Al₀.₀₆₂₅Ga₀.₉₃₇₅As₀.₅₆₂₅Sb₀.₄₃₇₅/Ga₀.₃₇₅In₀.₆₂₅P interface, coherently strained to (001)-oriented In₀.₈₇₅Al₀.₁₂₅As | ML-HSE06+SOC (remark: this method failed a lab check) | barrier height for electrons going from the first layer to the second layer: 0.0 eV
BeFeGeO₄ [R3] | ML-r2SCAN+U | CBM effective mass: 0.5 mₑ
BiScSe₃ [Pnma] | ML-r2SCAN+rVV10 | B0: 40 GPa
ordered ZnGe₀.₅Si₀.₅P₂ [I4̄] | ML-G0W0 with spin-orbit coupling | estimated bandgap energy: 2.0 eV
CsSc₃O₅ [P6̄m2] | ML-r2SCAN | estimated bandgap energy: 3.4 eV
La4Mn2Be17Cu2Sn8 [Pmmm] | ML-PBEsol | formation enthalpy: -0.2 eV atom⁻¹
amorphous Sn36Mg25In23W16 oxide | ML-r2SCAN+rVV10 (remark: a learned potential made the glass) | Young's modulus: 105 GPa
CaAlGa3Te3Se4 [P-3m1] | ML-r2SCAN (remark: without LO-TO splitting) | ω_max(Γ): 373 cm⁻¹
amorphous zinc aluminum boron oxide (Al/(Zn+Al+B) = 0.43, B/(Zn+Al+B) = 0.07) | ML-r2SCAN with HSE06's shift (remark: a learned potential made the glass; this method failed a lab check) | estimated optical band gap Eg from the Tauc plot: 3.6 eV
Sr2Cu3O5 [Cmmm], O migration by the vacancy mechanism, charge: -2, path: the easiest | ML-r2SCAN on a learned potential's paths | migration energy ΔEm: 1.1 eV
CsBr [Fm3̄m] | ML-r2SCAN and r2SCAN+rVV10 | ε(0): 5.0
R-3m SrCN2(01-12) on I41/a BaWO4(001) | ML-r2SCAN+rVV10 with HSE06 band edges | barrier height for holes going from the film to the substrate: 2.4 eV